Estimates for ideal, clean interfaces

ML-estimated r2SCAN+rVV10 gives TaN(100) (Fm3̄m) covered by AuSn(101̄0) (P6₃/mmc) a W_sep of 1.26 J m⁻².
ML-estimated r2SCAN+rVV10 predicts that Pt(111) on LaPO4(001) (monazite structure) (remark: this method failed a lab check: a work of adhesion's change between two substrates) has a W_sep of 0.87 J m⁻².
ML-estimated r2SCAN+rVV10 predicts that PtGe(001) (Pnma) covered by TaO₂(101) (P4₂/mnm) has a W_sep of 1.54 J m⁻².
ML-estimated r2SCAN+rVV10 gives BaMg₂Bi₂(101̄1) (P3̄m1) covered by Si₃N₄(101̄0) (P6₃/m) a W_sep of 1.61 J m⁻².
ML-estimated r2SCAN+rVV10 predicts that YAg(100) (Pm3̄m) covered by ScNi₂(100) (Fd3̄m) has a W_sep of 3.1 J m⁻².
ML-estimated r2SCAN+rVV10 gives BaPdS₂(110) (Cmcm) covered by LaCuO₂(011̄2) (R3̄m) a W_sep of 0.88 J m⁻².
ML-estimated r2SCAN+rVV10 gives Al(100) (Fm3̄m) covered by Yb(100) (Fm3̄m) a W_sep of 1.94 J m⁻².
ML-estimated r2SCAN+rVV10 predicts that NiSi(111) (Pnma) covered by Ni₂Ge(001) (Pnma) has a W_sep of 4.51 J m⁻².